Estimates from a network trained on simulations (not simulated directly).

Ag₂GeHgTe₄(112) surface in I4̄; an ML model of the study of adsorption in HSE06 (starting from r2SCAN+rVV10's structures); sulfur adsorption energy calculated with the HSE06 hybrid functional 0.41 eV
Ag₂CaLa₃(010) surface in Pmc2₁; ML-RPBE; RPBE-calculated hydrogen adsorption energy ΔE_H* -0.74 eV
CMo₃(100) surface in Pm3̄n; ML-RPBE; RPBE-calculated carbon adsorption energy ΔE_C* 1.16 eV
La₂PdRh₃(010) surface in Cm; ML-RPBE; RPBE-calculated oxygen adsorption energy ΔE_O* -1.15 eV
B₄Os₄Zn(112) surface in Immm; ML-r²SCAN; r²SCAN ΔE_ads(H) -0.65 eV
NV₃Zn₃(311) surface in Fd3̄m; ML-r²SCAN; r²SCAN ΔE_ads(S) -3.50 eV
Nd₂Rh₂Zn(010) surface in Cmce; an ML model of the study of adsorption in HSE06 (starting from r2SCAN's structures); oxygen adsorption energy calculated with the HSE06 hybrid functional -1.62 eV
C₂NTa₃(101̄2) surface in P3̄m1; ML-RPBE; OH adsorption energy using the revised PBE functional of Hammer, Hansen and Nørskov -1.08 eV
CaPt10Cu18Zn3 in P4/mmm, (101) surface; an ML model of the study of adsorption in HSE06+D4 (starting from r2SCAN+rVV10's structures); HSE06+D4 adsorption energy of oxygen 0.45 eV
CdSbTe(100) surface in C2/m; an ML model of the study of adsorption in HSE06 (starting from r2SCAN+rVV10's structures); chlorine adsorption energy calculated with the HSE06 hybrid functional 0.25 eV
Al₂La₄O₁₁Ru(101̄0) surface in P6₃mc; ML-RPBE; RPBE-calculated nitrogen adsorption energy ΔE_N* 1.17 eV
Ir3Rh in P63/mmc, (0001) surface; ML-r²SCAN; DFT-r2SCAN NH₃ adsorption energy -1.20 eV
In₇La₁₂Nb₁₂Ta₁₂(0001) surface in R3m; ML-RPBE; CO adsorption energy using the revised PBE functional of Hammer, Hansen and Nørskov -1.70 eV
Co₂InZr₂(010) surface in Cmmm; ML-RPBE; RPBE-calculated nitrogen adsorption energy ΔE_N* -1.30 eV
Li₈NbO₆(12̄2) surface in P1̄; an ML model of the study of adsorption in HSE06 (starting from r2SCAN's structures); hydrogen adsorption energy calculated with the HSE06 hybrid functional -0.35 eV
CuH₂(100) surface in Cmcm; ML-RPBE; RPBE-calculated nitrogen adsorption energy ΔE_N* 1.75 eV
Y6Rh5Cu in Cmmm, (010) surface; ML-RPBE; RPBE-calculated nitrogen adsorption energy ΔE_N* -0.67 eV
TaNb4Mo3 in P4/mmm, (001) surface; ML-r²SCAN; DFT-r2SCAN CO adsorption energy -3.11 eV
Mg₃Se₂Te(311̄) surface in Cc; an ML model of the study of adsorption in HSE06 (starting from r2SCAN+rVV10's structures); oxygen adsorption energy calculated with the HSE06 hybrid functional 1.13 eV
CNiZr₃(043) surface in Cmcm; an ML model of the study of adsorption in HSE06 (starting from r2SCAN+rVV10's structures); carbon adsorption energy calculated with the HSE06 hybrid functional 0.84 eV
BaMnO₂(0001) surface in P3₁21; an ML model of the study of adsorption in HSE06 (starting from r2SCAN's structures); hydrogen adsorption energy calculated with the HSE06 hybrid functional -0.80 eV
CdCr₃Hg₅Mn₁₈V₃(001) surface in Cmm2; an ML model of the study of adsorption in HSE06 (starting from r2SCAN's structures); hydrogen adsorption energy calculated with the HSE06 hybrid functional -0.11 eV
indium nitride(101̄0) surface in P6₃mc; an ML model of the study of adsorption in HSE06+D4 (starting from r2SCAN's structures); HSE06+D4 adsorption energy of hydrogen -1.28 eV
LiCaB10 in Cmmm, (101) surface; ML-RPBE; RPBE-calculated nitrogen adsorption energy ΔE_N* -1.05 eV